# Approximate values from a learned model for real and hypothetical materials (not simulated directly)

ML-r²SCAN+rVV10 run on film of bcc V(100) on monoclinic TaAs2(20-1) (remark: this method failed a lab check) finished: work of separation per unit area = 3.8 J/m²